Q: What does ML-r²SCAN+rVV10 shifted to the HSE06 gap give for Cs3SbS4 [Pnma]?
A: The refractive index at 589 nm (along c) is 2.05.

Q: What does ML-r²SCAN give for orthorhombic ScPd₆Ge [Amm2, orthorhombic]?
A: The states at the Fermi level is 0.394 per eV per atom.

Q: What does ML-r²SCAN give for tetragonal WMnRe₄ [P4/mmm, tetragonal]?
A: The resistivity times mean free path along best axis is 9.0 ×10⁻¹⁶ Ω m².

Task: estimate the ML-r²SCAN shifted to the HSE06 gap result for rhombohedral YGeO [R3̄m, rhombohedral].
Answer: refractive index at 589 nm (along c) 3.52

Task: estimate the ML-r²SCAN+U result for SrNi(TeO4)2 [R-3].
Answer: vibrational free energy (50 K) 67.0 meV/atom

Q: What does ML-r²SCAN + spin-orbit coupling give for orthorhombic LiHg₅GaN₃F₅ [Pnma, orthorhombic]?
A: The conduction spin splitting is 0.0 meV.

Task: estimate the ML-r²SCAN result for triclinic C₁₄H₁₆O₈Bi [P1̄, triclinic].
Answer: r2SCAN gap without the coupling 3.39 eV

Q: What does ML-r²SCAN give for PrWO4Cl [P-1]?
A: The birefringence is 0.078.

Q: What does ML-r²SCAN give for tetragonal PdAu₄Mg₅ [P4/mmm, tetragonal]?
A: The universal anisotropy index is 4.8.

Q: What does ML-r²SCAN+rVV10 give for Na2BaCl4 [Pbam]?
A: The hole mass (along c) is 2.81 m_e.

Task: estimate the ML-r²SCAN+rVV10 result for monoclinic Nb₇S₁₂ [C2/m, monoclinic].
Answer: elastic constant (C66) 40.7 GPa

Q: What does ML-r²SCAN give for cubic Ti₆PtGa [Pm3̄, cubic]?
A: The volume is 16.1 Å³/atom.